Within ML-RPBE, the (100) surface plane of As2C2S2Sn (P-1, No. 2) is found to have an adsorption energy of H by RPBE of 0.9 eV.
The (10-12) surface plane of GaRh3 (P63/mmc, No. 194) was studied in ML-r²SCAN, where its adsorption energy of O by r2SCAN equals 0.3 eV.
Within ML-BEEF-vdW, on RPBE's structures, the (010) surface plane of B3Co2Ge3 (Cmcm, No. 63) is found to have an adsorption energy of H by BEEF-vdW of 0.0 eV.
Within ML-r²SCAN, the (11-20) surface of Pd2TaAl2 (R-3m) is found to have an adsorption energy of H by r2SCAN of -0.7 eV.
Within ML-RPBE, the (0001) surface plane of Al4CsTe2Y3 (P-6m2, No. 187) is found to have an adsorption energy of O by RPBE of -0.9 eV.
Within ML-RPBE, the (01-15) surface plane of AsCCe2Hf6Mg2N8 (R3m, No. 160) is found to have an adsorption energy of H by RPBE of -0.6 eV.
Within ML-r²SCAN, the (112) surface plane of GePt5Sb (P4/mmm, No. 123) is found to have an adsorption energy of H by r2SCAN of -0.7 eV.
The (110) surface of BeGeP2 (I-42d) was studied in ML-RPBE, where its adsorption energy of N by RPBE equals 0.6 eV.
Within ML-r²SCAN, the (001) surface plane of Ga (gallium) (P4/mmm, No. 123) is found to have an adsorption energy of H by r2SCAN of 0.3 eV.
Within an ML model of the study of adsorption in HSE06 (starting from r2SCAN's structures), the (01-18) surface of YZnAsS (R-3m) is found to have an adsorption energy of CO by HSE06 of -0.4 eV.
Within ML-r²SCAN, the (0001) surface plane of BeDyGe (P-6m2, No. 187) is found to have an adsorption energy of H by r2SCAN of -1.3 eV.
The (211) surface plane of BPd2 (I4/mcm, No. 140) was studied in ML-r²SCAN, where its adsorption energy of H by r2SCAN equals -0.4 eV.
Within ML-RPBE, the (10-11) surface plane of Al3Se4 (R-3m, No. 166) is found to have an adsorption energy of CO by RPBE of -0.4 eV.
The (110) surface plane of As2In6Se (C2/m, No. 12) was studied in ML-RPBE, where its adsorption energy of CO by RPBE equals 0.0 eV.
The (111) surface plane of Pt3Sc (Pm-3m, No. 221) was studied in ML-RPBE, where its adsorption energy of N by RPBE equals 0.4 eV.
Within an ML model of the study of adsorption in HSE06+D4 (starting from r2SCAN+rVV10's structures), the (001) surface plane of AgAsIn2S2 (I-4m2, No. 119) is found to have an adsorption energy of S by HSE06+D4 of 1.2 eV.
Within ML-RPBE, the (11-22) surface plane of ordered Hf1.5Zr1.5Sn (P312, No. 149) is found to have an adsorption energy of Cl by RPBE of -2.7 eV.
Within ML-r²SCAN, the (001) surface plane of B4Hf2Si3Ta3Zr (Cmmm, No. 65) is found to have an adsorption energy of NH3 by r2SCAN of -1.5 eV.
The (111) surface plane of Ag2B2Pr (Fddd, No. 70) was studied in ML-RPBE, where its adsorption energy of N by RPBE equals -0.7 eV.
Within ML-r²SCAN, the (100) surface of Cu4BiSb3 (Pnma) is found to have an adsorption energy of O by r2SCAN of 0.9 eV.
Within ML-BEEF-vdW, on RPBE's structures, the (110) surface plane of IrNi2Rh3 (P4/mmm, No. 123) is found to have an adsorption energy of H by BEEF-vdW of -0.4 eV.
Within ML-RPBE, the (311) surface plane of MgTa2 (Fd-3m, No. 227) is found to have an adsorption energy of N by RPBE of -2.6 eV.
Within an ML model of the study of adsorption in HSE06+D4 (starting from r2SCAN's structures), the (31-2) surface plane of B2Pd3Rh (C2/m, No. 12) is found to have an adsorption energy of H by HSE06+D4 of -0.6 eV.
Within an ML model of the study of adsorption in HSE06 (starting from r2SCAN's structures), the (001) surface plane of ordered Hf0.8Zr0.2P (I4/m, No. 87) is found to have an adsorption energy of H by HSE06 of 0.2 eV.